# Neural-network predictions for materials that may not exist

[ML-r2SCAN+rVV10] In5N3S3 (space group #25) (remark: without LO-TO splitting): maximum zone-center phonon frequency (no LO-TO splitting) = 612 cm^-1
[ML-r²SCAN] Nb4FeGe (space group P4/mcc) (remark: without LO-TO splitting): maximum zone-center phonon frequency (no LO-TO splitting) = 325 cm^-1
[ML-r²SCAN] ordered AlFe2Te4.5Se1.5Pt2 (space group #194) (remark: without LO-TO splitting): maximum zone-center phonon frequency (no LO-TO splitting) = 347 cm^-1
[ML-r²SCAN] C3H9IN6O (space group #14) (remark: without LO-TO splitting): maximum zone-center phonon frequency (no LO-TO splitting) = 3663 cm^-1
[ML-r2SCAN+rVV10] Mg3Cu4P4 (space group #86) (remark: without LO-TO splitting): maximum zone-center phonon frequency (no LO-TO splitting) = 397 cm^-1
[ML-r²SCAN] K5ScO4 (space group Pmmn) (remark: without LO-TO splitting): maximum zone-center phonon frequency (no LO-TO splitting) = 592 cm^-1
[ML-r²SCAN] Cr3Co (space group #223) (remark: without LO-TO splitting): maximum zone-center phonon frequency (no LO-TO splitting) = 312 cm^-1
[ML-r2SCAN+rVV10] MgSi2Se5 (space group #122) (remark: without LO-TO splitting): maximum zone-center phonon frequency (no LO-TO splitting) = 481 cm^-1
[ML-r2SCAN+rVV10] RbTl3Br6 (space group #14) (remark: without LO-TO splitting): maximum zone-center phonon frequency (no LO-TO splitting) = 180 cm^-1
[ML-r²SCAN] ScGaRuO6 (space group P42nm) (remark: without LO-TO splitting): maximum zone-center phonon frequency (no LO-TO splitting) = 763 cm^-1
[ML-r2SCAN+U] Mg2VWO6 (space group #12) (remark: without LO-TO splitting): maximum zone-center phonon frequency (no LO-TO splitting) = 773 cm^-1
[ML-r2SCAN+U] Hf3Mg3ZrZnGe12O36 (space group P-1) (remark: without LO-TO splitting): maximum zone-center phonon frequency (no LO-TO splitting) = 891 cm^-1